Machine-learning estimates, not calculations

| compound | space group | case | functional | remark | result |
|---|---|---|---|---|---|
| zinc blende ZnS | F-43m, cubic | substitutional Hf impurity at the Zn site next to interstitial Li (Hf(Zn)–Li(i)) | ML-predicted HSE06 hybrid DFT | - | binding energy (positive if they attract) (Fermi level at mid-gap) -0.76 eV |
| HfZrO4 | Pc, monoclinic | substitutional Y impurity at the Hf site next to a native O interstitial (Y(Hf)–O(i)), alloy with ordered site occupancy | surrogate HSE06 hybrid DFT | shallow levels aren't counted | transition level above valence band (+1/-1) 1.16 eV |
| monoclinic HfO2 | P21/c | Re on Hf's site next to interstitial Li | ML-HSE06 hybrid DFT | - | binding energy (positive if they attract) (Re_Hf(-2) + Li_i(0) → Re_Hf–Li_i(-2)) 1.16 eV |
| CuAu-I ordered InGaAs2 | P-4m2, tetragonal | substitutional Nb impurity at the Ga site next to a substitutional Sb impurity at the In site (NbGa–SbIn), alloy with ordered site occupancy | estimated HSE06 hybrid DFT | - | binding energy (positive if they attract) (Fermi level at the valence band's top) -0.62 eV |
| SiC | P63mc, hexagonal | interstitial vanadium diffusion, 4H, neutral | ML-predicted r2SCAN meta-GGA | - | migration barrier 2.81 eV |
| hexagonal GaN | - | substitutional F impurity at the N site next to a substitutional Ti impurity at the Ga site (FN–TiGa) | ML-HSE06 hybrid DFT | - | binding energy (positive if they attract) (F_N(0) + Ti_Ga(+1) → F_N–Ti_Ga(+1)) 0.53 eV |
| alpha-quartz SiO2 | P3221, trigonal | interstitial Na next to interstitial vanadium | ML-predicted HSE06 hybrid DFT | - | binding energy (positive if they attract) (Fermi level at mid-gap) -0.92 eV |
| 2H-MoS2 | - | substitutional N impurity at the S site next to a substitutional Sn impurity at the Mo site (NS–SnMo) | ML-HSE06 hybrid DFT | shallow levels aren't counted | transition level above valence band (0/-1) 0.01 eV |
| alpha-Ge | - | In at a substitutional site next to Te at a substitutional site (InGe–TeGe) | surrogate HSE06 hybrid DFT | - | binding energy (positive if they attract) (In_Ge(-1) + Te_Ge(+2) → In_Ge–Te_Ge(+1)) 0.89 eV |
| wurtzite AlN | P63mc | Fe on Al's site next to Sr on Al's site | surrogate HSE06 hybrid DFT | shallow levels aren't counted | transition level above valence band (+1/0) 0.68 eV |
| C | Fd-3m | N on C's site next to O on C's site | estimated HSE06 hybrid DFT | shallow levels aren't counted | transition level above valence band (0/-1) 3.42 eV |
| ZrSiO4 | I41/amd | Cl on O's site next to Zn on Zr's site | ML-HSE06 hybrid DFT | - | binding energy (positive if they attract) (Cl_O(+1) + Zn_Zr(-1) → Cl_O–Zn_Zr(0)) 1.63 eV |
| ZnO | P63mc | vanadium migration by the interstitial mechanism, wurtzite, charge +5 | estimated r2SCAN meta-GGA | - | migration barrier 1.54 eV |
| θ-Al2O3 | C2/m, monoclinic | substitutional Ag impurity at the Al site next to a substitutional Mn impurity at the Al site (AgAl–MnAl) | ML-estimated HSE06 hybrid DFT | - | binding energy (positive if they attract) (Ag_Al(0) + Mn_Al(+2) → Ag_Al–Mn_Al(+2)) 0.32 eV |
| cubic GaSb | - | substitutional In impurity at the Ga site next to a substitutional Ti impurity at the Ga site (InGa–TiGa) | ML-estimated HSE06 hybrid DFT | - | binding energy (positive if they attract) (between neutral defects) 0.01 eV |
| β-Ga2O3 | C2/m | B on Ga's site next to C on O's site | surrogate HSE06 hybrid DFT | - | binding energy (positive if they attract) (between neutral defects) 0.41 eV |
| h-BN | - | interstitial Cu next to interstitial Li (Cu(i)–Li(i)) | ML-predicted HSE06 hybrid DFT | - | binding energy (positive if they attract) (Cu_i(0) + Li_i(+1) → Cu_i–Li_i(+1)) 0.72 eV |
| m-ZrO2 | - | substitutional Zn impurity at the Zr site next to an O vacancy (ZnZr–VO) | ML-estimated HSE06 hybrid DFT | shallow levels aren't counted | transition level above valence band (0/-2) 4.29 eV |
| TaC | Fm-3m | Ag migration by the vacancy mechanism, rock-salt, on C's site, paired with a vacancy of C | surrogate r2SCAN meta-GGA | - | migration barrier 4.2 eV |
| fluorite CaF2 | - | substitutional Si impurity at the Ca site next to interstitial C (Si(Ca)–C(i)) | surrogate HSE06 hybrid DFT | shallow levels aren't counted | transition level above valence band (+1/-1) 6.97 eV |
| zinc blende SiGe | - | substitutional B impurity at the Si site next to a substitutional Zn impurity at the Si site (BSi–ZnSi), alloy with ordered site occupancy | ML-HSE06 hybrid DFT | - | binding energy (positive if they attract) (Fermi level at mid-gap) -0.38 eV |
| zinc blende GaAs | F-43m, cubic | substitutional C impurity at the As site next to a substitutional Sb impurity at the Ga site (CAs–SbGa) | estimated HSE06 hybrid DFT | - | binding energy (positive if they attract) (C_As(-1) + Sb_Ga(+2) → C_As–Sb_Ga(+1)) 0.75 eV |
| anatase TiO2 | I41/amd, tetragonal | substitutional Cu impurity at the Ti site next to interstitial H (Cu(Ti)–H(i)) | surrogate HSE06 hybrid DFT | - | binding energy (positive if they attract) (Cu_Ti(-1) + H_i(+1) → Cu_Ti–H_i(0)) 0.5 eV |
| cubic BAs | - | substitutional Be impurity at the B site next to interstitial Cu (Be(B)–Cu(i)) | ML-estimated HSE06 hybrid DFT | - | binding energy (positive if they attract) (Fermi level at the valence band's top) 0.87 eV |
| sinoite (Si2N2O) | - | substitutional B impurity at the Si site next to interstitial Ni (B(Si)–Ni(i)) | ML-predicted HSE06 hybrid DFT | - | binding energy (positive if they attract) (B_Si(-1) + Ni_i(+1) → B_Si–Ni_i(0)) 1.56 eV |
| zinc blende GaP | - | substitutional S impurity at the P site next to interstitial Co (S(P)–Co(i)) | estimated HSE06 hybrid DFT | - | binding energy (positive if they attract) (S_P(+1) + Co_i(+1) → S_P–Co_i(+2)) -0.43 eV |
| ZnSe | F-43m, cubic | Ge(i) diffusion, zinc-blende, +4 charge state | estimated r2SCAN meta-GGA | - | migration barrier 1.66 eV |
| Sc2O3 | Ia-3, cubic | Cl–vacancy pair moving on the O sublattice, bixbyite, +3 charge state | surrogate r2SCAN meta-GGA | - | migration barrier 1.84 eV |
| diamond cubic Si | Fd-3m | Ca on Si's site next to Sn on Si's site | estimated HSE06 hybrid DFT | - | binding energy (positive if they attract) (Ca_Si(-2) + Sn_Si(0) → Ca_Si–Sn_Si(-2)) -0.16 eV |
| InGaZnO4 | P2/m, monoclinic | substitutional Re impurity at the Ga site next to a substitutional Sc impurity at the Ga site (ReGa–ScGa), alloy with ordered site occupancy | ML-predicted HSE06 hybrid DFT | shallow levels aren't counted | transition level above valence band (+1/0) 2.89 eV |
| hexagonal La2O3 | P-3m1 | Al on La's site next to W on La's site | ML-predicted HSE06 hybrid DFT | - | binding energy (positive if they attract) (Al_La(0) + W_La(-1) → Al_La–W_La(-1)) 0.34 eV |
| cubic Y2O3 | - | substitutional Hf impurity at the Y site next to a substitutional Zn impurity at the Y site (HfY–ZnY) | ML-predicted HSE06 hybrid DFT | - | binding energy (positive if they attract) (between neutral defects) 4.62 eV |